# Predictions of a model fitted to DFT

When the interface of Sr0.5Pb0.5Zr0.75Ti0.25O3 with LaLuO3 (substrate: Ba0.5Pb0.5Zr0.5Sn0.5O3(001)) is calculated with an ML model of a dielectric-dependent hybrid + spin-orbit coupling (remark: this method failed a lab check), the VBM of Sr0.5Pb0.5Zr0.75Ti0.25O3 relative to LaLuO3 is 0.35 eV.
We ran an ML model of a dielectric-dependent hybrid + spin-orbit coupling on the interface of PbZrxTi1−xO3 (x = 0.75) with SrZrO3 (substrate: Ba0.5Pb0.5TiO3(001)) (remark: this method failed a lab check) and found that its VBM of PbZr0.75Ti0.25O3 relative to SrZrO3 is 1.36 eV.
We ran an ML model of a dielectric-dependent hybrid + spin-orbit coupling on β-Al1.5In0.25Ga0.25O3/β-Al0.75In0.25GaO3 on β-In0.25Ga1.75O3(010) (remark: this method failed a lab check) and found that its VBM of β-Al1.5In0.25Ga0.25O3 relative to β-Al0.75In0.25GaO3 is -0.20 eV.
When the interface of β-AlInxGa1−xO3 (x = 0.25) with β-AlInxGa1−xO3 (x = 0.5) (substrate: β-Ga2O3(−201)) is calculated with an ML model of a dielectric-dependent hybrid + spin-orbit coupling (remark: this method failed a lab check), the VBM of β-AlIn0.25Ga0.75O3 relative to β-AlIn0.5Ga0.5O3 is -0.30 eV.
We ran an ML model of a dielectric-dependent hybrid + spin-orbit coupling on the interface of β-AlxIn1−xGaO3 (x = 0.5) with β-AlxIn1−xGaO3 (x = 0.75) (substrate: β-Ga2O3(010)) (remark: this method failed a lab check) and found that its VBM of β-Al0.5In0.5GaO3 relative to β-Al0.75In0.25GaO3 is 0.20 eV.
We ran an ML model of a dielectric-dependent hybrid + spin-orbit coupling on the interface of PbTiO3 with SrGeO3 (substrate: Ba0.5Ca0.5ZrO3(001)) (remark: this method failed a lab check) and found that its VBM of PbTiO3 relative to SrGeO3 is 0.79 eV.
When the interface of NaTaO3 with BaxSr1−xTiO3 (x = 0.5) (substrate: NaNbO3(001)) is calculated with an ML model of a dielectric-dependent hybrid + spin-orbit coupling (remark: this method failed a lab check), the VBM of NaTaO3 relative to Ba0.5Sr0.5TiO3 is -0.72 eV.
We ran an ML model of a dielectric-dependent hybrid + spin-orbit coupling on Y0.5Bi0.5Ga0.25Lu0.75O3/AgTa0.25Nb0.75O3 on YAl0.25Lu0.75O3(001) (remark: this method failed a lab check) and found that its VBM of Y0.5Bi0.5Ga0.25Lu0.75O3 relative to AgTa0.25Nb0.75O3 is 0.22 eV.
When β-Al1.25In0.5Ga0.25O3/β-Al1.25In0.25Ga0.5O3 on β-Al0.5Ga1.5O3(001) is calculated with an ML model of a dielectric-dependent hybrid + spin-orbit coupling (remark: this method failed a lab check), the VBM of β-Al1.25In0.5Ga0.25O3 relative to β-Al1.25In0.25Ga0.5O3 is 0.16 eV.
We ran an ML model of a dielectric-dependent hybrid + spin-orbit coupling on the interface of KNbxSb1−xO3 (x = 0.75) with AgTaO3 (substrate: SrTiO3(001)) (remark: this method failed a lab check) and found that its VBM of KNb0.75Sb0.25O3 relative to AgTaO3 is -0.86 eV.
We ran an ML model of a dielectric-dependent hybrid + spin-orbit coupling on β-Al0.5Ga1.5O3/β-Al1.25In0.25Ga0.5O3 on β-In0.25Ga1.75O3(010) (remark: this method failed a lab check) and found that its VBM of β-Al0.5Ga1.5O3 relative to β-Al1.25In0.25Ga0.5O3 is 0.23 eV.
We ran an ML model of a dielectric-dependent hybrid + spin-orbit coupling on BaZr0.5Ti0.5O3/SrSnO3 on LaInO3(001) (remark: this method failed a lab check) and found that its VBM of BaZr0.5Ti0.5O3 relative to SrSnO3 is 0.51 eV.
We ran an ML model of a dielectric-dependent hybrid + spin-orbit coupling on the interface of β-(AlxGa1−x)2O3 (x = 0.625) with β-Al0.75In0.5Ga0.75O3 (substrate: β-Al0.75In0.25GaO3(−201)) (remark: this method failed a lab check) and found that its VBM of β-Al1.25Ga0.75O3 relative to β-Al0.75In0.5Ga0.75O3 is -0.57 eV.
When SrZrO3/LaAl0.25Sc0.75O3 on Ba0.5Pb0.5Hf0.75Ge0.25O3(001) is calculated with an ML model of a dielectric-dependent hybrid + spin-orbit coupling (remark: this method failed a lab check), the VBM of SrZrO3 relative to LaAl0.25Sc0.75O3 is -0.57 eV.
We ran an ML model of a dielectric-dependent hybrid + spin-orbit coupling on the interface of β-(AlxGa1−x)2O3 (x = 0.375) with β-Al0.5In0.25Ga1.25O3 (substrate: β-Al0.25Ga1.75O3(001)) (remark: this method failed a lab check) and found that its VBM of β-Al0.75Ga1.25O3 relative to β-Al0.5In0.25Ga1.25O3 is -0.12 eV.
We ran an ML model of a dielectric-dependent hybrid + spin-orbit coupling on the interface of NaTaO3 with SrHfxGe1−xO3 (x = 0.25) (substrate: NaTaO3(001)) (remark: this method failed a lab check) and found that its VBM of NaTaO3 relative to SrHf0.25Ge0.75O3 is -0.37 eV.
When the interface of PbTiO3 with AgTaxNb1−xO3 (x = 0.5) (substrate: LaAl0.75Sc0.25O3(001)) is calculated with an ML model of a dielectric-dependent hybrid + spin-orbit coupling (remark: this method failed a lab check), the VBM of PbTiO3 relative to AgTa0.5Nb0.5O3 is 0.37 eV.
When NaNbO3/K0.5Na0.5NbO3 on NdGaO3(001) is calculated with an ML model of a dielectric-dependent hybrid + spin-orbit coupling (remark: this method failed a lab check), the VBM of NaNbO3 relative to K0.5Na0.5NbO3 is -0.17 eV.
When the interface of SrTiO3 with YGaxLu1−xO3 (x = 0.75) (substrate: Na0.5Ag0.5NbO3(001)) is calculated with an ML model of a dielectric-dependent hybrid + spin-orbit coupling (remark: this method failed a lab check), the VBM of SrTiO3 relative to YGa0.75Lu0.25O3 is 0.20 eV.
We ran an ML model of a dielectric-dependent hybrid + spin-orbit coupling on the interface of β-Al0.5In0.25Ga1.25O3 with β-(AlxGa1−x)2O3 (x = 0.75) (substrate: β-Ga2O3(010)) (remark: this method failed a lab check) and found that its VBM of β-Al0.5In0.25Ga1.25O3 relative to β-Al1.5Ga0.5O3 is 0.23 eV.
We ran an ML model of a dielectric-dependent hybrid + spin-orbit coupling on the interface of β-(InxGa1−x)2O3 (x = 0.25) with β-(InxGa1−x)2O3 (x = 0.125) (substrate: β-Ga2O3(010)) (remark: this method failed a lab check) and found that its VBM of β-In0.5Ga1.5O3 relative to β-In0.25Ga1.75O3 is 0.08 eV.
When the interface of BaTixGe1−xO3 (x = 0.5) with Sr0.5Pb0.5Hf0.5Ti0.5O3 (substrate: K0.5Ag0.5TaO3(001)) is calculated with an ML model of a dielectric-dependent hybrid + spin-orbit coupling (remark: this method failed a lab check), the VBM of BaTi0.5Ge0.5O3 relative to Sr0.5Pb0.5Hf0.5Ti0.5O3 is -0.87 eV.
We ran an ML model of a dielectric-dependent hybrid + spin-orbit coupling on the interface of NaTaO3 with Sr0.5Pb0.5Sn0.25Ti0.75O3 (substrate: BaHf0.25Ti0.75O3(001)) (remark: this method failed a lab check) and found that its VBM of NaTaO3 relative to Sr0.5Pb0.5Sn0.25Ti0.75O3 is -0.81 eV.
When the interface of β-Al0.25In0.25Ga1.5O3 with β-(InxGa1−x)2Co3 (x = 0.375) (substrate: β-AlIn0.25Ga0.75O3(010)) is calculated with an ML model of a dielectric-dependent hybrid + spin-orbit coupling (remark: this method failed a lab check), the VBM of β-Al0.25In0.25Ga1.5O3 relative to β-In0.75Ga1.25Co3 is -0.41 eV.
We ran an ML model of a dielectric-dependent hybrid + spin-orbit coupling on the interface of CaxPb1−xHfO3 (x = 0.5) with SrxPb1−xTiO3 (x = 0.5) (substrate: PbZrO3(001)) (remark: this method failed a lab check) and found that its VBM of Ca0.5Pb0.5HfO3 relative to Sr0.5Pb0.5TiO3 is 0.00 eV.
We ran an ML model of a dielectric-dependent hybrid + spin-orbit coupling on the interface of SrxPb1−xSnO3 (x = 0.5) with LaScO3 (substrate: SrZr0.25Sn0.75O3(001)) (remark: this method failed a lab check) and found that its VBM of Sr0.5Pb0.5SnO3 relative to LaScO3 is 0.44 eV.
We ran an ML model of a dielectric-dependent hybrid + spin-orbit coupling on β-In0.25Ga1.75O3/β-In0.5Ga1.5O3 on β-Al0.25Ga1.75O3(010) (remark: this method failed a lab check) and found that its VBM of β-In0.25Ga1.75O3 relative to β-In0.5Ga1.5O3 is -0.08 eV.
We ran an ML model of a dielectric-dependent hybrid + spin-orbit coupling on the interface of β-(AlxIn1−x)2O3 (x = 0.75) with β-Ga2O3 (substrate: β-AlGaO3(−201)) (remark: this method failed a lab check) and found that its VBM of β-Al1.5In0.5O3 relative to β-Ga2O3 is 0.02 eV.
When LaScO3/La0.5Bi0.5GaO3 on SmScO3(001) is calculated with an ML model of a dielectric-dependent hybrid + spin-orbit coupling (remark: this method failed a lab check), the VBM of LaScO3 relative to La0.5Bi0.5GaO3 is -0.64 eV.
When the interface of LaAlO3 with SrxPb1−xTiO3 (x = 0.5) (substrate: PbTiO3(001)) is calculated with an ML model of a dielectric-dependent hybrid + spin-orbit coupling (remark: this method failed a lab check), the VBM of LaAlO3 relative to Sr0.5Pb0.5TiO3 is -0.96 eV.
We ran an ML model of a dielectric-dependent hybrid + spin-orbit coupling on BiAl0.25Y0.75O3/SrHf0.25Sn0.75O3 on SrTiO3(001) (remark: this method failed a lab check) and found that its VBM of BiAl0.25Y0.75O3 relative to SrHf0.25Sn0.75O3 is 1.75 eV.
We ran an ML model of a dielectric-dependent hybrid + spin-orbit coupling on the interface of β-(InxGa1−x)2O3 (x = 0.125) with β-AlInxGa1−xO3 (x = 0.25) (substrate: β-Al0.75In0.25GaO3(010)) (remark: this method failed a lab check) and found that its VBM of β-In0.25Ga1.75O3 relative to β-AlIn0.25Ga0.75O3 is 0.05 eV.